Rb24RuAs7O48 (space group P-1) by ML-DFT-r2SCAN → shear modulus 10.3 GPa
cubic ZnSe(110)/orthorhombic Ag$_2$O$_3$(110) interface by ML-r2SCAN+rVV10 (remark: this method failed a lab check) → work of separation 2.18 J/m²
AcBiO3 (space group P21/c), (100) surface by ML-r2SCAN+rVV10 → surface energy 0.45 J/m2
crystalline NbTaN$_2$ on an amorphous HfSiO$_4$ substrate by ML-DFT-r2SCAN (remark: a learned potential made the glass; this method failed a lab check) → effective work function 4.91 eV